the BaTiO₃/Ca₀.₅Ba₀.₅HfO₃ heterojunction on a (001) GdScO₃ substrate was studied in an ML model of a dielectric-dependent hybrid + SOC (remark: this method failed a lab check), where its conduction band offset (Ba₀.₅Ca₀.₅HfO₃ relative to BaTiO₃) equals 2.02 eV.

Within ML-HSE06, RbLa₂TaO₆ (P2₁/c, No. 14) is found to have an ion-clamped dielectric constant of 3.75.

Within ML-GW (G₀W₀@r2SCAN), Ag5SbS4 (Immm) is found to have a predicted energy gap of 0.59 eV.

Within ML-r2SCAN, Rb₂LiTiSb₂ (Ibam, No. 72) (temperature: 300) is found to have a κ_L (avg., isotopically pure, 300 K, r2SCAN-BTE) of 1.96 W/m-K.

Within ML-r2SCAN, ScCo2SiP (I4mm) is found to have a bulk modulus B of 176 GPa.

A substitutional nitrogen impurity at the tellurium site (N_Te) in GaTeCl (Pnnm, No. 58) was studied in ML-HSE06 (remark: further charges may be stable), where its (0/-) acceptor level above the valence band equals 0.64 eV.

Within ML-PBEsol, La₂FeCuN (I222, No. 23) is found to have an electrical resistivity at 300 K of 78 uOhm cm.

The Ge–Te antisite pair in ZrGeTe (P4/nmm, No. 129) (charge: 0) was studied in ML-r2SCAN, where its swap energy ΔE_swap for two nearby atoms equals 2.61 eV.

Within ML-r2SCAN, Be-doped Ir at 600 K is found to have a Gibbs energy of GB segregation of -0.68 eV.

the Ge₀.₄₃₇₅Si₀.₅₆₂₅/Si₀.₆₅₆₂₅Ge₀.₂₅Sn₀.₀₉₃₇₅ heterojunction on a (001) Ge₀.₉Sn₀.₁ substrate was studied in ML-HSE06 + SOC (remark: this method failed a lab check), where its conduction band offset (Si₀.₆₅₆₂₅Ge₀.₂₅Sn₀.₀₉₃₇₅ relative to Si₀.₅₆₂₅Ge₀.₄₃₇₅) equals 0.04 eV.

Within ML-r2SCAN+rVV10, the (10-10) surface of BiCo3Al2 (P-3m1) is found to have an E_surf of 1.36 J m-2.

the Ag(001)–LaB₆(111) (calcium hexaboride type) interface was studied in ML-r2SCAN+rVV10 (remark: this method failed a lab check), where its work of separation (WoS) equals 1.38 J m-2.

Within ML-r2SCAN+rVV10 with HSE06 band edges, the Aea2 Si₂CN₄(100)/Fd-3m Bi₂Sn₂O₇(110) heterojunction is found to have a valence band offset (Si₂CN₄ relative to Bi₂Sn₂O₇) of 0.44 eV.

Within ML-r2SCAN, GdReB₄ (041) (Pbam, No. 55) is found to have an E_surf of 2.41 J m-2.

Within ML-r2SCAN+rVV10, R-3m RbNdS2(0001) on R-3c IrF3(0001) (remark: this method failed a lab check) is found to have a work of interfacial separation of 1.40 J m-2.

the F-43m InP(110)/R3m GeTe(11-20) heterojunction was studied in ML-r2SCAN+rVV10 with HSE06 band edges, where its valence band offset (InP relative to GeTe) equals -0.96 eV.

Within ML-r2SCAN+rVV10, Co3H2O2 (P4/ncc) (temperature: 300) is found to have a κ_L (avg., isotopically pure, 300 K, r2SCAN-BTE) of 8.3 W/m-K.

a-Al₂₉Se₇₁ was studied in ML-r2SCAN with HSE06's shift (remark: a learned potential made the glass; this method failed a lab check), where its predicted optical gap E_opt from Tauc extrapolation equals 1.96 eV.

Within ML-r2SCAN with HSE06 band edges, a substitutional vanadium impurity at the aluminum site in Y₃AlS₆ (Cmc2₁, No. 36) (remark: further charges may be stable) is found to have a (0/-) acceptor level above the valence band of 2.35 eV.

Within ML-r2SCAN, K₃LaTa₂O₈ (P-3m1, No. 164) is found to have an electron band mass of 0.58 m_0.

Al₆TeO₁₂ (R-3, No. 148) was studied in ML-r2SCAN, where its shear modulus G equals 147 GPa.

Mg₉Si₂GeO₁₅ (R3m, No. 160) was studied in ML-r2SCAN, where its average linear thermal expansion coefficient at room temperature equals 7.4 10⁻⁶/K.

Within ML-r2SCAN, La-doped Mo at 750 K is found to have a Gibbs energy of GB segregation of -2.14 eV.

Within ML-r2SCAN, Ca₈MgPt₂ (C2/m, No. 12) is found to have an electrical resistivity at 300 K of 35.3 uOhm cm.

Within ML-HSE06, Be on Se's site in BeSe (F-43m) (remark: further charges may be stable) is found to have a (0/-) acceptor level above the valence band of 2.59 eV.

Within ML-HSE06, PaMgCSb (P4/nmm, No. 129) is found to have a predicted energy gap of 0.09 eV.

Within ML-r2SCAN with HSE06 band edges, the interface between ZrGe and AlGaSb₂(001) (remark: this method failed a lab check) is found to have an n-type Schottky barrier height of 0.45 eV.

Within ML-HSE06, La₂NiMnO₆ (R-3, No. 148) is found to have a predicted energy gap of 2.84 eV.

stannite-type Cu₂CdSnTe₄ (001) was studied in ML-RPBE, where its DFT (RPBE) adsorption energy for H* equals 1.16 eV.

Be₁₄Zn₂Hg₄Te₁₉Se (C2, No. 5) was studied in ML-HSEsol, where its static dielectric constant κ equals 10.0.

HgIrCl6 (C2) was studied in ML-r2SCAN+rVV10, where its plasma energy equals 1.04 eV.

a-Sb₂₃Ge₁₀Te₆₇ was studied in ML-r2SCAN+rVV10 (remark: a learned potential made the glass), where its mass density (ρ) equals 5.76 g/cm^3.